# Machine-learning estimates for known or invented materials

With ML-r2SCAN, we obtain for the (012) facet of Y4Hf7AlW4O20 in P2_1/m a specific surface energy of 1.59 J m-2.